Approximate values: calculated results with some random noise added.

Property: (-/2-) defect level above the top of the valence band; system: the (Li_Mg + V_Mg) complex in MgO; approximate HSE06 value: about 0.66 eV.
Within approximate HSE06, the 3D migration barrier for Geᵢ migration in ZnSe (doubly positive) comes to 1.40 eV.
Approximate PBE0 puts the (5+/2+) defect level above the top of the valence band for N on O's site next to a vacancy of O in MgO (Fm-3m) (remark: N_O–v_O(+5) may not be converged) at about 0.60 eV.
When the (P_Si + Siᵢ) complex in Si (remark: P_Si–Si_i(0) has rearranged away from the named sites; P_Si–Si_i(-1) has rearranged away from the named sites) is treated with approximate r²SCAN, the (0/-) defect level above the top of the valence band is 1.1 eV.
Our approximate r²SCAN estimate of the E_b(sol–vac) (attraction positive) for the Si–vacancy pair moving on the Rh sublattice in Rh is about 0.06 eV.
Within the approximate HSE06 approximation, the binding energy (energy cost of separating the pair) for E_F at midgap for the (Si_In + Fᵢ) complex in bixbyite In₂O₃ (No. 206) (remark: the host may rearrange around Si_In–F_i(+1); Si_In–F_i can rearrange into a lower defect; F_i can rearrange into a lower defect) takes the value about 0.8 eV.
Q: What is the approximate HSE06 solute segregation energy ΔE_seg referenced to a bulk-like site in Si for an interfacial Al_Ge or Al_Si defect in the Ge/Si(001) heterostructure (1.69 x 10^14 cm^-2)? A: -0.69 eV.
Q: What is the approximate PBE0 (0/-) defect level above the top of the valence band for the (C_O + Liᵢ) complex in alpha-quartz SiO₂? A: about 4.93 eV.
For the (In_Zn + In_Zn) complex in ZnO, the approximate HSE06 binding energy (energy cost of separating the pair) for neutral defects is -0.54 eV.
Going by approximate r²SCAN, the impurity segregation energy (interface minus bulk AlAs) for the fluorine interstitial at the interface between AlAs and the GaAs(001) substrate (0.78 x 10^14 cm^-2) should be -0.2 eV.
